Estimates from a network trained on simulations for materials that may not exist

ML-r2SCAN+rVV10 run on two-layer NbRuTe₄ (remark: this method failed a lab check) finished: work of separation = 0.372 J/m2
ML-r2SCAN+U run on ZnRuF5 [C2/c], (001) surface, from the bulk band edges finished: IP = 7.15 eV
ML-DFT (r2SCAN) run on cubic Ni₃As [Pm3̄m] (remark: without LO-TO splitting) finished: highest phonon wavenumber at q = 0 (without LO–TO splitting) = 268 cm^-1
ML-HSE06 on a learned potential's paths run on orthorhombic Cd₈BeTe₉ [C222], Cd vacancy (V_Cd) diffusion, ion charge: 2, path: the easiest finished: migration barrier = 0.90 eV
ML-DFT-PBEsol run on rhombohedral Mg₆Ta₅Re₃Ni₂B₉ (101̄1) surface [R3̄m] finished: work function = 4.11 eV
an ML model of a learned potential run on Sb₂₆Ga₁₄Ge₁₂Se₃₃S₁₅ glass finished: density = 4.87 g/cm³
ML-DFT (r2SCAN) run on MgSc on amorphous Al2O3 with 2 O/nm² between them (remark: a learned potential made the glass; this method failed a lab check) finished: effective metal work function = 3.34 eV
ML-hybrid DFT (HSE06) run on Fe2Se2O [C2/m], (001) surface, from the bulk band edges finished: IP = 6.10 eV
ML-DFT (r2SCAN) run on monoclinic K₅Pt₂H₂S₄O₁₂Cl₄F [Cm] finished: predicted band gap = 2.31 eV
ML-DFT (r2SCAN) run on trigonal Ba₂PoF₂ [P3̄m1] finished: static relative permittivity = 11.3
ML-r2SCAN with HSE06 band edges run on MgCu₂ contact to β-Ga₂O₃(100) (remark: this method failed a lab check) finished: n-type Schottky barrier = 0.21 eV
ML-HSE06 on a learned potential's paths run on orthorhombic YInN₂ [Cmcm], In vacancy (V_In) diffusion, ion charge: 3, path: the easiest finished: migration barrier = 1.62 eV